Machine-learning estimates, not calculations

formula & method & remark & result \\
\hline
iridium trifluoride (10$\bar{1}$1) grown on magnesium cyanamide (01$\bar{1}$2) & surrogate r2SCAN+rVV10 & - & work of separation (WoS) 0.97 J/m^2 \\
Fd-3m Si(111) on P42/mnm Bi2MgO6(110) & surrogate r2SCAN+rVV10 & - & work of separation (WoS) 5.5 J/m^2 \\
Co(0001) on LaB6(111) (calcium hexaboride structure) & surrogate r2SCAN+rVV10 & this method has passed no lab check, and failed one on pairs that react & interfacial cleavage energy 2.7 J/m^2 \\
strontium orthotitanate (001) grown on AlInAs$_{2}$(001) [zincblende (100)] & surrogate r2SCAN+rVV10 & - & work of separation (WoS) 0.82 J/m^2 \\